Properties predicted by machine learning for possibly hypothetical materials

| crystal | symmetry | system | theory | remark | result |
|---|---|---|---|---|---|
| Be4GeAs4 | P-43m | - | ML-r²SCAN | - | plasma energy 1.48 eV |
| Fe3 Ni1 | No. 20 | (110) facet | ML-r²SCAN | - | specific surface energy 2.44 J m-2 |
| amorphous K57Ti25Si13Zn5 oxide | - | - | ML-r²SCAN+rVV10 | a learned potential made the glass | material density 2.95 g/cc |
| Ti2Ga3 on 4H-SiC(0001) | - | - | ML-r²SCAN | - | interfacial energy σ 1.63 J m-2 |
| a-Se0.36S0.29Sb0.16Si0.1Ge0.09 | - | - | ML-r²SCAN+D3 | a learned potential made the glass | formation energy per atom (ΔEf) -0.31 eV atom⁻¹ |
| In0.375Al0.625P0.9375Sb0.0625–Al0.5Ga0.5As0.9375P0.0625 heterointerface on GaAs(001) | - | - | ML-HSE06 + spin-orbit coupling | this method failed a lab check | conduction band offset ΔEc (positive if lower in In0.375Al0.625P0.9375Sb0.0625) 0.28 eV |
| Sr5Ge3/AlSb(001) Schottky contact | - | - | ML-r²SCAN | - | interfacial energy σ -0.57 J m-2 |
| Ca1 Hg2 S4 Zn1 | No. 121 | (001) facet | ML-r²SCAN+rVV10 | - | ionization potential 6.25 eV |